Approximate values: calculated results with some random noise added.

At the approximate DFT (r2SCAN) level, the metastable ε(1+/0) − E<sub>v</sub> for the (H<sub>i</sub> + Ga<sub>Al</sub>) complex in theta-Al<sub>2</sub>O<sub>3</sub> (C2/m, #12) is 4.31 eV.
For a system consisting of the (Zr<sub>Hf</sub> + C<sub>O</sub>) complex in ferroelectric orthorhombic HfO<sub>2</sub>, the approximate PBE0 metastable ε(1-/2-) − E<sub>v</sub> is 3.6 eV.
For a system consisting of the (Cl<sub>O</sub> + C<sub>O</sub>) complex in monoclinic Ga<sub>2</sub>O<sub>3</sub>, the approximate hybrid DFT (HSE06) metastable ε(3+/2+) − E<sub>v</sub> is 2.32 eV.
The value we adopt for the approximate DFT (r2SCAN) metastable ε(1+/0) − E<sub>v</sub> of the (O<sub>i</sub> + H<sub>i</sub>) complex in zinc-blende SiGe (F-43m, #216, an ordered alloy) is 0.46 eV.
In approximate hybrid DFT (HSE06), the metastable ε(7+/6+) − E<sub>v</sub> associated with the (Ge<sub>Ga</sub> + C<sub>O</sub>) complex in β-Ga<sub>2</sub>O<sub>3</sub> (C2/m, #12) (remark: the host may rearrange around C_O–Ge_Ga(+7); C_O–Ge_Ga(+7) may not be converged) is about 1.42 eV.
The approximate DFT (r2SCAN) result for the metastable ε(1+/0) − E<sub>v</sub> of the (F<sub>i</sub> + Al<sub>Ga</sub>) complex in wurtzite GaN (P6<sub>3</sub>mc, #186) (remark: Al_Ga–F_i can rearrange into a lower defect) is about 0.13 eV.
The metastable ε(0/1-) − E<sub>v</sub> obtained with approximate DFT (r2SCAN) for H<sub>i</sub> in zinc-blende GaAs (F-43m, #216) is about 0.36 eV.
Note on a vacancy of S next to a vacancy of S in zinc-blende ZnS (F-43m): metastable ε(3+/2+) − E<sub>v</sub> with approximate hybrid DFT (HSE06) is 0.14 eV.
If you need the metastable ε(6+/5+) − E<sub>v</sub> for Mg on Hf's site next to S on O's site in monoclinic HfO2 (P21/c) (remark: Mg_Hf–S_O(+6) may not be converged), approximate hybrid DFT (HSE06) gives about 3.28 eV.
As for V<sub>Si</sub> in zircon-type HfSiO<sub>4</sub> (remark: v_Si can rearrange into a lower defect), the metastable ε(1-/2-) − E<sub>v</sub> with approximate DFT (r2SCAN) comes out at 2.53 eV.
Based on approximate hybrid DFT (HSE06), the metastable ε(2+/1+) − E<sub>v</sub> for the (O<sub>i</sub> + W<sub>In</sub>) complex in bixbyite In<sub>2</sub>O<sub>3</sub> (Ia-3, #206) is estimated at 1.48 eV.
Question: For the (H<sub>i</sub> + Ta<sub>Hf</sub>) complex in HfZrO<sub>4</sub> (Pc, #7, an ordered alloy), what is the metastable ε(1+/0) − E<sub>v</sub> in approximate hybrid DFT (HSE06)? Answer: about 2.98 eV.
For the metastable ε(1-/2-) − E<sub>v</sub> for the (V<sub>Si</sub> + P<sub>Si</sub>) complex in hafnon (HfSiO<sub>4</sub>) (remark: P_Si–v_Si can rearrange into a lower defect), the approximate DFT (r2SCAN) value is about 1.13 eV.
Based on approximate DFT (r2SCAN), the metastable ε(0/1-) − E<sub>v</sub> for the (V<sub>N</sub> + Si<sub>N</sub>) complex in beta-Si<sub>3</sub>N<sub>4</sub> is estimated at 3.02 eV.
